Output of a DFT surrogate for real and hypothetical materials

Calculations on amorphous Si51Zr49 oxynitride with 13% N with ML-r2SCAN with HSE06's shift (remark: a learned potential made the glass; this method failed a lab check) yield an estimated Tauc bandgap E_g of 4.46 eV.
Calculations on amorphous silicon zinc aluminum oxide (Zn/(Si+Zn+Al) = 0.36, Al/(Si+Zn+Al) = 0.14) with ML-r2SCAN with HSE06's shift (remark: a learned potential made the glass; this method failed a lab check) yield an estimated Tauc bandgap E_g of 4.49 eV.
With ML-r2SCAN with HSE06's shift, we obtain for amorphous silicon magnesium boron oxide (Mg/(Si+Mg+B) = 0.31, B/(Si+Mg+B) = 0.07) (remark: a learned potential made the glass; this method failed a lab check) an estimated Tauc bandgap E_g of 6.36 eV.
With ML-r2SCAN with HSE06's shift, we obtain for a-As-Sb-Te (34 at.% Sb and 21 at.% Te, balance As) (remark: a learned potential made the glass; this method failed a lab check) an estimated Tauc bandgap E_g of 0.40 eV.
Calculations on a-Se-Ag (6 at.% Ag, balance Se) with ML-r2SCAN with HSE06's shift (remark: a learned potential made the glass; this method failed a lab check) yield an estimated Tauc bandgap E_g of 1.09 eV.
Calculations on amorphous Hf68Al17Ca15 oxide with ML-r2SCAN with HSE06's shift (remark: a learned potential made the glass; this method failed a lab check) yield an estimated Tauc bandgap E_g of 5.61 eV.
With ML-r2SCAN with HSE06's shift, we obtain for amorphous gallium lithium aluminum oxide (Ga₀.₈₃Li₀.₁Al₀.₀₇O₁.₄) (remark: a learned potential made the glass; this method failed a lab check) an estimated Tauc bandgap E_g of 3.48 eV.
With ML-r2SCAN with HSE06's shift, we obtain for amorphous Co68Al16W11Mg5 oxide (remark: a learned potential made the glass; this method failed a lab check) an estimated Tauc bandgap E_g of 3.94 eV.
Calculations on a-ZrLaON (22.4 at.% Zr, 17.6 at.% La, 37.2 at.% O and 22.8 at.% N) with ML-r2SCAN with HSE06's shift (remark: a learned potential made the glass; this method failed a lab check) yield an estimated Tauc bandgap E_g of 3.19 eV.
With ML-r2SCAN with HSE06's shift, we obtain for amorphous Ta55Ge16Zn16Ti13 oxide (remark: a learned potential made the glass; this method failed a lab check) an estimated Tauc bandgap E_g of 4.53 eV.
With ML-r2SCAN with HSE06's shift, we obtain for amorphous Si89Co11 oxynitride with 82% N (remark: a learned potential made the glass; this method failed a lab check) an estimated Tauc bandgap E_g of 3.88 eV.
With ML-r2SCAN with HSE06's shift, we obtain for amorphous silicon zirconium lithium oxide (Zr/(Si+Zr+Li) = 0.22, Li/(Si+Zr+Li) = 0.19) (remark: a learned potential made the glass; this method failed a lab check) an estimated Tauc bandgap E_g of 5.91 eV.
With ML-r2SCAN with HSE06's shift, we obtain for a-Te-Sb-In (10 at.% Sb and 6 at.% In, balance Te) (remark: a learned potential made the glass; this method failed a lab check) an estimated Tauc bandgap E_g of 0.53 eV.
With ML-r2SCAN with HSE06's shift, we obtain for amorphous Hf79Sn11Ba8Ti2 oxide (remark: a learned potential made the glass; this method failed a lab check) an estimated Tauc bandgap E_g of 4.77 eV.
Calculations on amorphous aluminum zirconium calcium boron oxide (Zr/(Al+Zr+Ca+B) = 0.24, Ca/(Al+Zr+Ca+B) = 0.17, B/(Al+Zr+Ca+B) = 0.08) with ML-r2SCAN with HSE06's shift (remark: a learned potential made the glass; this method failed a lab check) yield an estimated Tauc bandgap E_g of 5.61 eV.
Calculations on a-LuGaON (24.1 at.% Lu, 21.4 at.% Ga, 27.3 at.% O and 27.3 at.% N) with ML-r2SCAN with HSE06's shift (remark: a learned potential made the glass; this method failed a lab check) yield an estimated Tauc bandgap E_g of 3.06 eV.